Al$_5$Ge$_6$Nb$_5$O$_{40}$Si$_4$ in R3m, #160
functional: ML-r²SCAN
hole density of states mass: 6 m_e

calcium titanate (CaTiO$_3$) in P6$_3$/mmc, #194
functional: ML-r²SCAN
hole density of states mass: 1.7 m_e

EuTl4Mo2As3O17 in P63mc
functional: ML-r²SCAN
hole density of states mass: 6 m_e

AgB$_2$KLi$_4$O$_6$ in Cm, #8
functional: ML-r2SCAN+rVV10
hole density of states mass: 8 m_e

CsGaMo$_2$O$_8$ in P-3m1, #164
functional: ML-r²SCAN
hole density of states mass: 8 m_e

Li3CuH4 in Pmn21
functional: ML-r²SCAN
hole density of states mass: 2.2 m_e

As$_2$Cs$_2$Se$_9$Sn in P2$_1$, #4
functional: ML-r2SCAN+rVV10
hole density of states mass: 3.1 m_e

B$_2$Mn$_3$O$_{10}$Sn$_3$ in P1, #1
functional: ML-r2SCAN+U
hole density of states mass: 5 m_e

IrSSi in P2$_1$/c, #14
functional: ML-r²SCAN
hole density of states mass: 1.3 m_e

Br$_2$Cl$_3$I$_2$Nb$_3$Te in Cm, #8
functional: ML-r2SCAN+rVV10
hole density of states mass: 10 m_e

AcCaEu$_7$I$_{24}$Ti$_7$ in P-1, #2
functional: ML-r2SCAN+rVV10
hole density of states mass: 14 m_e

La3AuSiSe7 in P63
functional: ML-r2SCAN+rVV10
hole density of states mass: 2.3 m_e